{"compound": "YbPb2Se4", "space_group": "Cccm", "method": "ML-r2SCAN+rVV10", "ε2^inter(1 eV)": 4.43}
{"compound": "LaIr2Al2", "space_group": "P4/nmm", "method": "ML-DFT (r2SCAN)", "ε2^inter(1 eV)": 29.4}
{"compound": "PtAlCoFe", "space_group": "Pmmm", "method": "ML-DFT (r2SCAN)", "ε2^inter(1 eV)": 15.8}
{"compound": "Rh5Sb", "space_group": "Cmmm", "method": "ML-DFT (r2SCAN)", "ε2^inter(1 eV)": 69}
{"compound": "NiV2N", "space_group": "R3m", "method": "ML-DFT (r2SCAN)", "ε2^inter(1 eV)": 47.2}
{"compound": "Ag3Co15Ta2S26", "space_group": "I4mm", "method": "ML-DFT (r2SCAN)", "ε2^inter(1 eV)": 14.7}
{"compound": "Bi2Ni3Se2", "space_group": "I2_13", "method": "ML-DFT (r2SCAN)", "ε2^inter(1 eV)": 33.8}
{"compound": "Ni3Pr4La2Ca3", "space_group": "P6_3mc", "method": "ML-DFT (r2SCAN)", "ε2^inter(1 eV)": 37.1}
{"compound": "Ag6MgAl", "space_group": "P4/mmm", "method": "ML-DFT (r2SCAN)", "ε2^inter(1 eV)": 10.3}
{"compound": "Tm2Au3InGe4", "space_group": "P-4m2", "method": "ML-DFT (r2SCAN)", "ε2^inter(1 eV)": 35.6}
{"compound": "Au2Pt5Cr2Zn4Zr3", "space_group": "P4/mmm", "method": "ML-DFT (r2SCAN)", "ε2^inter(1 eV)": 37.7}
{"compound": "Mg8Ag6Al", "space_group": "R-3", "method": "ML-DFT (r2SCAN)", "ε2^inter(1 eV)": 22.1}